Output of a DFT surrogate for real and hypothetical materials (not calculations)

## melt-quenched amorphous Ga0.61Si0.39O1.523N0.115
ML-DFT-r2SCAN results
remark: a learned potential made the glass
formation energy: -2.4 eV/atom

## PdCoO2/GaP(110) interface
ML-DFT-r2SCAN results
interface energy: -1.6 J/m²

## In2GaAlAs4 [Pc], (011) surface
ML-RPBE results
adsorption energy of N by RPBE: 1.3 eV

## UMn7V3I24 [C2/m]
ML-DFT-HSE06 results
predicted band gap: 2.0 eV

## C13H22SSi2 [P-1]
ML-r2SCAN+rVV10 results
mean electron effective mass: 5 electron masses

## Al3SbP2 [Imm2], (211) surface
ML-r2SCAN+rVV10 results
surface energy: 1.0 J/m²

## CaMg2Sb2(0001) [P-3m1] with a PtP2(110) [Pa-3] overlayer
ML-r2SCAN+rVV10 results
remark: this method failed a lab check
work of separation: 1.2 J/m²

## orthorhombic Zn4NiSc [Pmma, #51], (100) slab
ML-DFT-r2SCAN results
surface energy: 1.4 J/m²

## IrZnSn [P4/nmm], (001) surface
ML-DFT-r2SCAN results
work function: 4.2 eV

## Al5In5Tc6 [P-1]
ML-r2SCAN+rVV10 results
formation energy: -0.2 eV per atom

## rhombohedral V3Nb6O11 [R-3m, #166]
ML-r2SCAN+U results
formation energy: -2.4 eV per atom

## trigonal BiCu2V [P-3, #147], (0001) slab
an ML model of the study of adsorption in HSE06 (starting from r2SCAN's structures) results
adsorption energy of CO by HSE06: -0.3 eV